Surrogate-model predictions

Q: What does ML-predicted r2SCAN+rVV10 give for the Pt$_{2}$Si (112)/Bi$_{2}$O$_{2}$Te (103) interface (remark: this method failed a lab check: work of separation)?
A: The work of separation is 1.3 J/m2.

Task: estimate the ML-predicted r2SCAN+rVV10 result for the TmIn$_{3}$ (110)/MgAl$_{2}$O$_{4}$ (110) interface (remark: this method failed a lab check: work of separation).
Answer: work of separation 1.43 J/m2

Q: What does ML-predicted r2SCAN+rVV10 give for Fm-3m Ca(100) on C2/m CuAl(10-1)?
A: The work of separation is 2.2 J/m2.

Q: What does ML-predicted r2SCAN+rVV10 give for the RuB$_{2}$ (001)/PbS (100) interface (remark: this method failed a lab check: work of separation)?
A: The work of separation is 1.72 J/m2.

Task: estimate the ML-predicted r2SCAN+rVV10 result for the V$_{2}$AlC (0001)/YbPd (110) interface.
Answer: work of separation 3.05 J/m2

Q: What does ML-predicted r2SCAN+rVV10 give for the SrPd$_{2}$ (110)/NiAl (110) interface?
A: The work of separation is 2.78 J/m2.

Q: What does ML-predicted r2SCAN+rVV10 give for P63/mcm Zr5Al3C(10-10) on P4/mmm FePt(001)?
A: The work of separation is 4.62 J/m2.

Q: What does ML-predicted r2SCAN+rVV10 give for the Mo$_{3}$Si (110)/PdGa (110) interface?
A: The work of separation is 4.64 J/m2.

Q: What does ML-predicted r2SCAN+rVV10 give for the GaAs (100)/MgBe$_{2}$N$_{2}$ (10$\bar{1}$1) interface?
A: The work of separation is 0.61 J/m2.

Q: What does ML-predicted r2SCAN+rVV10 give for the VNi$_{3}$ (112)/NiSi (011) interface?
A: The work of separation is 4.03 J/m2.

Task: estimate the ML-predicted r2SCAN+rVV10 result for the Cu$_{3}$NbSe$_{4}$ (100)/MgAl$_{2}$O$_{4}$ (100) interface.
Answer: work of separation 0.87 J/m2

Task: estimate the ML-predicted r2SCAN+rVV10 result for the AlInAs$_{2}$ (100) [zincblende (110)]/MgSiN$_{2}$ (010) interface.
Answer: work of separation 1.23 J/m2

Q: What does ML-predicted r2SCAN+rVV10 give for the Ti$_{2}$GaN (0001)/MgAu (111) interface?
A: The work of separation is 3.37 J/m2.

Q: What does ML-predicted r2SCAN+rVV10 give for the NbRh$_{3}$ (110)/NbAu$_{2}$ (10$\bar{1}$1) interface?
A: The work of separation is 3.98 J/m2.

Task: estimate the ML-predicted r2SCAN+rVV10 result for the TmTl (100)/Nb$_{3}$Sn (100) interface.
Answer: work of separation 3.08 J/m2

Task: estimate the ML-predicted r2SCAN+rVV10 result for the V$_{5}$Si$_{3}$ (101)/Ti$_{2}$GaN (0001) interface.
Answer: work of separation 4.59 J/m2

Q: What does ML-predicted r2SCAN+rVV10 give for C2/m CuAl(11-2) on I4/mmm In(001)?
A: The work of separation is 1.69 J/m2.

Task: estimate the ML-predicted r2SCAN+rVV10 result for Pm-3m ZrRu(110) on F-43m SiGe(110) (remark: this method failed a lab check: work of separation).
Answer: work of separation 3.61 J/m2

Task: estimate the ML-predicted r2SCAN+rVV10 result for P63/mmc LaSeF(10-10) on Fm-3m RbF(100).
Answer: work of separation 0.41 J/m2

Q: What does ML-predicted r2SCAN+rVV10 give for the Ta$_{2}$GaC (0001)/Cu$_{3}$Ge (001) interface?
A: The work of separation is 4.08 J/m2.

Q: What does ML-predicted r2SCAN+rVV10 give for the CrO$_{2}$ (110)/SmSF (001) interface (remark: this method failed a lab check: work of separation)?
A: The work of separation is 0.89 J/m2.

Q: What does ML-predicted r2SCAN+rVV10 give for P6/mmm FeSn(0001) on P6/mmm SrPd5(0001)?
A: The work of separation is 3.82 J/m2.

Task: estimate the ML-predicted r2SCAN+rVV10 result for the LuPd (100)/Ag$_{2}$F (01$\bar{1}$1) interface.
Answer: work of separation 3.69 J/m2

Q: What does ML-predicted r2SCAN+rVV10 give for the NbGe$_{2}$ (0001)/SnO$_{2}$ (101) interface (remark: this method failed a lab check: work of separation)?
A: The work of separation is 2.18 J/m2.